At the ML-r2SCAN level, Cr4 Cu15 Ni5 Rh24 in Pmc2_1 shows an estimated bandgap of 0.00 eV. At the ML-r2SCAN level, B5 Sc3 Tl1 in Cmcm shows an estimated bandgap of 0.00 eV. At the ML-r2SCANh level, Al1 As3 Cu1 Se7 Zn2 in P-1 shows an estimated bandgap of 1.20 eV. At the ML-vdW-DF3-opt2 level, I2 Ta1 in P6_3/mmc shows an estimated bandgap of 0.38 eV. At the ML-r2SCAN level, Ba1 Co4 Pt2 in C2/m shows an estimated bandgap of 0.00 eV. At the ML-r2SCAN level, Al1 In1 S4 Si1 in I222 shows an estimated bandgap of 2.73 eV. According to ML-r2SCAN, Ga1 Gd2 Hf3 N3 in C2/m has an estimated bandgap of 0.00 eV. According to ML-r2SCAN+rVV10, C14H15N3OSe2 in P-1 has an estimated bandgap of 2.28 eV. At the ML-LDA level, Ti9Ag2Pd in Fm-3m shows an estimated bandgap of 0.00 eV. At the ML-r2SCAN level, Cd1 Ni1 Zr1 in P1 shows an estimated bandgap of 0.00 eV. At the ML-r2SCAN level, Al3 Ge1 Pd3 Pt1 in R3 shows an estimated bandgap of 0.00 eV. According to ML-r2SCAN+rVV10, Ge1 Sn1 in R-3c has an estimated bandgap of 0.00 eV.